Surrogate-model predictions

cubic Ir(100) deposited on cubic CsPbBr3(100)
functional: estimated r²SCAN+rVV10
remark: this method failed a lab check: work of separation
work of separation: 1.02 J/m²

hexagonal MnTe(10-10) deposited on tetragonal AgGaTe2(110)
functional: estimated r²SCAN+rVV10
work of separation: 0.36 J/m²

tetragonal Cu2CdGeTe4(110) deposited on orthorhombic Y3TaO7(100)
functional: estimated r²SCAN+rVV10
work of separation: 0.61 J/m²

cubic Mo(111) deposited on hexagonal BN(0001)
functional: estimated r²SCAN+rVV10
remark: this method failed a lab check: work of separation
work of separation: 0.55 J/m²

cubic Pd(100) deposited on cubic YPtSb(110)
functional: estimated r²SCAN+rVV10
remark: this method failed a lab check: work of separation
work of separation: 3.07 J/m²

hexagonal Sc5Ge3(10-11) deposited on orthorhombic TiGe2(111)
functional: estimated r²SCAN+rVV10
work of separation: 2.29 J/m²

orthorhombic BaCO3(001) deposited on SiC(111)B (F-43m)
functional: estimated r²SCAN+rVV10
work of separation: 1.38 J/m²

trigonal Ba3MgNb2O9(11-20) deposited on cubic NaCl(110)
functional: estimated r²SCAN+rVV10
work of separation: 0.73 J/m²

cubic Cu3Au(111) deposited on hexagonal TiB2(0001)
functional: estimated r²SCAN+rVV10
work of separation: 4.33 J/m²

orthorhombic PdGe(101) deposited on monoclinic Ni3Sn4(100)
functional: estimated r²SCAN+rVV10
work of separation: 2.49 J/m²

Pm-3m RuAl(110) on Fm-3m BaF2(111)
functional: estimated r²SCAN+rVV10
remark: this method failed a lab check: work of separation
work of separation: 0.59 J/m²

cubic V3Ge(100) deposited on cubic Ti3AlC(100)
functional: estimated r²SCAN+rVV10
work of separation: 3.52 J/m²

I-42d CuInSe2(110) on P-3m1 CaMg2N2(10-11)
functional: estimated r²SCAN+rVV10
work of separation: 0.72 J/m²

cubic YN(100) deposited on trigonal Ge3N4(10-10)
functional: estimated r²SCAN+rVV10
work of separation: 1.77 J/m²

cubic PdSb2(100) deposited on monoclinic Ga2O3(100)
functional: estimated r²SCAN+rVV10
remark: this method failed a lab check: work of separation
work of separation: 0.38 J/m²

orthorhombic BaAg2(011) deposited on cubic Li(110)
functional: estimated r²SCAN+rVV10
work of separation: 0.96 J/m²